# Output of a DFT surrogate for materials that may not exist (not calculations)

We ran ML-r2SCAN+U and HSE06 on Ba3Hf6V6Cr4S30O10 in P2_1/c, monoclinic and found that its static dielectric constant is 11.9.
We ran ML-DFT-r2SCAN on cadmium metatantalate (CdTa2O6) in P-31m, trigonal and found that its static dielectric constant is 22.8.
We ran ML-DFT-r2SCAN on Mg8Ta2Si7N18 in Imma and found that its static dielectric constant is 22.4.
When Bi4Ac4Zn4ZrTiO20 in P-1, triclinic is calculated with ML-r2SCAN+U, with HSE06's ε∞, the static dielectric constant is 39.8.
We ran ML-DFT-r2SCAN on CdGaAsS in R3m, rhombohedral and found that its static dielectric constant is 11.5.
When Lu2CaGa4HfO12 in Pm is calculated with ML-DFT-HSE06, the static dielectric constant is 19.9.
We ran ML-DFT-r2SCAN on LiCrGeS3 in C2/m, monoclinic and found that its static dielectric constant is 31.0.
When silver tetrachloropalladate (Ag2PdCl4) in I4/mmm, tetragonal is calculated with ML-DFT-r2SCAN, the static dielectric constant is 8.2.
When CdSn2O5 in Pa-3 is calculated with ML-DFT-r2SCAN, the static dielectric constant is 15.5.
When 4H-BaMnO2 is calculated with ML-r2SCAN+U and HSE06, the static dielectric constant is 14.2.
We ran ML-DFT-r2SCAN on Na4InF7 in P-1, triclinic and found that its static dielectric constant is 6.6.
We ran ML-DFT-HSE06 on AuGeTaTe in R3m and found that its static dielectric constant is 18.2.